Surrogate-model predictions

Q: What does ML-r2SCAN+rVV10 give for rhombohedral Bi2Te3(0001)/rhombohedral ZrCl2(0001)?
A: The work of separation is 0.22 J/m².

Task: estimate the ML-r2SCAN+rVV10 result for AgMg(110) on LiAlO2(100) (γ-LiAlO2 structure) (remark: this method failed a lab check: a work of adhesion's change between two substrates).
Answer: work of separation 0.47 J/m²

Task: estimate the ML-r2SCAN+rVV10 result for hexagonal Be(0001)/cubic LaSb(100).
Answer: work of separation 1.39 J/m²

Task: estimate the ML-r2SCAN+rVV10 result for the Sc(0001)/ZnAl2O4(001) interface (remark: this method failed a lab check: a work of adhesion's change between two substrates).
Answer: work of separation 1.89 J/m²

Q: What does ML-r2SCAN+rVV10 give for the Rh(001)/YB-terminated YB2(11−21) interface (remark: this method has passed no lab check, and failed one on pairs that react)?
A: The work of separation is 4.86 J/m².

Task: estimate the ML-r2SCAN+rVV10 result for α-Ti3SiC2(0001)/cubic GaAs(111)A (remark: this method failed a lab check: work of separation).
Answer: work of separation 3.01 J/m²

Task: estimate the ML-r2SCAN+rVV10 result for monoclinic TiS3(001)/tetragonal SrAu2O4(110).
Answer: work of separation 0.53 J/m²

Task: estimate the ML-r2SCAN+rVV10 result for Mg(0001) on BiOCl(001) (matlockite structure) (remark: this method failed a lab check: a work of adhesion's change between two substrates).
Answer: work of separation 0.33 J/m²

Q: What does ML-r2SCAN+rVV10 give for tetragonal Sr4As2O(001)/rhombohedral BaSnF6(11-20)?
A: The work of separation is 0.53 J/m².

Task: estimate the ML-r2SCAN+rVV10 result for tetragonal TiAl(001)/hexagonal MoN(10-11).
Answer: work of separation 5.04 J/m²

Q: What does ML-r2SCAN+rVV10 give for orthorhombic LaAsTe(001)/tetragonal AlGaAs2(112) [zincblende (110)]?
A: The work of separation is 0.63 J/m².

Task: estimate the ML-r2SCAN+rVV10 result for rhombohedral MgPSe3(0001)/hexagonal BN(0001).
Answer: work of separation 0.27 J/m²

Q: What does ML-r2SCAN+rVV10 give for hexagonal Mg(10-10)/hexagonal Ti(10-10)?
A: The work of separation is 2.36 J/m².

Task: estimate the ML-r2SCAN+rVV10 result for cubic YZn(100)/bct In(110).
Answer: work of separation 2.27 J/m²

Q: What does ML-r2SCAN+rVV10 give for cubic LaNi2(111)/hexagonal SrAg5(0001)?
A: The work of separation is 2.06 J/m².

Q: What does ML-r2SCAN+rVV10 give for tetragonal TaRu(111)/tetragonal InGaP2(100) [zincblende (110)] (remark: this method failed a lab check: work of separation)?
A: The work of separation is 2.85 J/m².

Task: estimate the ML-r2SCAN+rVV10 result for rhombohedral CuAlO2(01-12)/1:2 ordered perovskite Ba3MgNb2O9(10-12).
Answer: work of separation 1.27 J/m²

Q: What does ML-r2SCAN+rVV10 give for cubic Mo3Si(110)/hexagonal Hf5Al3N(10-10)?
A: The work of separation is 4.24 J/m².

Task: estimate the ML-r2SCAN+rVV10 result for RuAl(110) on N-ended MoN(11−20) (δ-MoN structure) (remark: this method has passed no lab check, and failed one on pairs that react).
Answer: work of separation 2.65 J/m²

Q: What does ML-r2SCAN+rVV10 give for the Mo(110)/Al2SiO5(001) interface (remark: this method failed a lab check: a work of adhesion's change between two substrates)?
A: The work of separation is 1.47 J/m².

Q: What does ML-r2SCAN+rVV10 give for orthorhombic FeAl3Si2(001)/hexagonal Ru(10-10)?
A: The work of separation is 5 J/m².

Q: What does ML-r2SCAN+rVV10 give for bct In(001)/rhombohedral Ga3PO7(11-20) (remark: this method failed a lab check: work of separation)?
A: The work of separation is 1.53 J/m².

Q: What does ML-r2SCAN+rVV10 give for α-Co2Si(100)/cubic Ba3SnO(110)?
A: The work of separation is 1.65 J/m².

Q: What does ML-r2SCAN+rVV10 give for Pm-3m MgAg(110) on P-3m1 SnS2(0001) (remark: this method failed a lab check: work of separation)?
A: The work of separation is 1.22 J/m².